Values estimated by a neural network for materials that may not exist:

When Sr3CaSc2Au30 (space group Pmmm) is calculated with ML-r²SCAN, the interband ε_2 averaged over 800–2500 nm is 34.4.
When Nb4Hf (space group Ibam, no. 72) is calculated with ML-r²SCAN, the interband imaginary permittivity ε″ at 5 eV is 16.3.
When TiFe2Ir (space group F-43m, no. 216) is calculated with ML-r²SCAN, the free-carrier plasma energy without interband screening is 3.04 eV.
We ran ML-HSE06 + SOC on the interface of cadmium sulfide with GaAs0.75Sb0.25 (substrate: GaSb(001)) and found that its estimated bandgap of CdS is 1.80 eV.
When the (001) surface of LiBH4 (space group P-421m) is calculated with ML-r²SCAN, the estimated forbidden gap width at the crystal surface is 6.55 eV.
When Ba5Ge3 (space group I4/mcm, no. 140) is calculated with ML-r²SCAN, the atomic volume is 37.7 Å3/atom.
When V3WIr8 (space group Immm) is calculated with ML-r²SCAN, the interband imaginary permittivity ε″ at 0.75 eV is 58.
We ran ML-r2SCAN shifted to the HSE06 gap on Er2MoO5 (space group C2/m, no. 12) and found that its direct absorption onset at α = 1 μm⁻¹ is 1.55 eV.
We ran ML-r²SCAN on Ho3ScCu2SnS9 (space group P2_1, no. 4) and found that its average LO phonon energy is 31.6 meV.
When TlIn26P27 (space group F-43m, no. 216) is calculated with ML-r2SCAN+rVV10, the net spin moment is 0.000 μ_B/atom.
We ran ML-r²SCAN on SrNi12Sn6 (space group R-3m, no. 166) and found that its lowest principal unscreened plasma frequency is 2.49 eV.
When Ta11TcGe24 (space group I4mm, no. 107) is calculated with ML-r²SCAN, the interband imaginary permittivity ε″ at 3 eV is 23.8.